compound  method  remark  CBM of the second layer relative to the first layer [eV]
lanthanum scandate/LaAl$_{0.75}$Y$_{0.25}$O$_{3}$ heterojunction on a (001) BiGa$_{0.75}$In$_{0.25}$O$_{3}$ substrate  an ML model of a dielectric-dependent hybrid with spin–orbit coupling  this method failed a lab check  -0.02